Estimates, from a fitted model

Columns: ML-estimated fundamental gap [eV]; ML-estimated melting point [kelvins]; ML-estimated highest phonon frequency [wavenumbers]
tetragonal PrMgAsO (space group P4/nmm) 1.96, 1994, 434
Rb0.8Cs0.2ICl2 2.62, 536, 273
Rb4Li2MoO6 3.49, 980, 861
Tl0.34K1.66SnAs2S6 1.90, 769, 389
SnTe0.05S0.95O4 4.45, 729, 1141
Zn0.66Cd0.34Te 1.97, 1316, 185
LiGaGe2O5.94S0.06 5.15, 1490, 937
K2Bi3NaSe6 0.85, 1054, 172
Bi1.24Sb0.76Te2S 0.30, 898, 198
CeSb0.85P0.15Se2O 0.72, 1300, 505
KCoBSe2O7 3.69, 995, 1049
Mg0.63Sn0.37O 2.89, 1503, 608
GeAs3HC2S 1.73, 618, 2307
SiSe2O6 5.75, 866, 953
Na3PO4 6.14, 1372, 1090
Sr3As2O8 5.33, 1853, 877